Estimates, from a fitted model

For each compound: ML-estimated thermal conductivity κ [W/(m K)]; ML-estimated volume per atom [Å³]; ML-estimated shear modulus [GPa]
LiSmBi: 1.9 25.2 33.8
ClF₅: 1.1 14.99 5.1
PrCd₁₂Bi₄: 10 26.2 17.8
monoclinic K₃CsAs₄Se₈ (C2/c): 0.8 31.3 8.1
AgSe: 2.3 22.7 11.2
In₃AsP₂: 18 26.2 32.5
CuCo₀.₆Sn₁.₄S₄: 1.0 19.56 30.2
LiSb₃: 11 27.7 14.4